Y6Cu11O24 (space group P-1) / ML-HSE / estimated band gap E$_{g}$ 1.24 eV
Ag$_{4}$Hg$_{3}$Li$_{2}$O$_{6}$ (space group P2$_{1}$/c) / ML-DD-r²SCANH with spin-orbit coupling / estimated band gap E$_{g}$ 2.41 eV
Li16Ac2Am2PbO16 (space group P-1) / ML-HSE / estimated band gap E$_{g}$ 2.10 eV
C$_{12}$H$_{16}$TaN$_{2}$O$_{8}$ (space group C2/m) / ML-HSE / estimated band gap E$_{g}$ 3.24 eV
AgF$_{12}$IrLiP$_{2}$ (space group P-1) / ML-HSE / estimated band gap E$_{g}$ 3.12 eV
α-zinc orthovanadate / an ML model of an optimally tuned hybrid with spin-orbit coupling / estimated band gap E$_{g}$ 4.95 eV
Gd3Y2BiS5O4 (space group F-43m) / ML-HSE / estimated band gap E$_{g}$ 2.62 eV
PdC$_{10}$N$_{2}$H$_{8}$Br$_{2}$Cl$_{2}$ (space group P-1) / ML-HSE / estimated band gap E$_{g}$ 3.30 eV
NaGdHfCrBr7Cl4 (space group Cm) / ML-HSE / estimated band gap E$_{g}$ 3.28 eV
Cu$_{2}$LaO$_{6}$Sc (space group P4/nmm) / ML-HSE / estimated band gap E$_{g}$ 1.40 eV
Au₂CuTaTe₄ (space group P4₂/n) / ML-HSE / estimated band gap E$_{g}$ 1.55 eV
Ge$_{3}$O$_{16}$Ti$_{3}$Zn$_{4}$ (space group P-1) / ML-HSE / estimated band gap E$_{g}$ 4.42 eV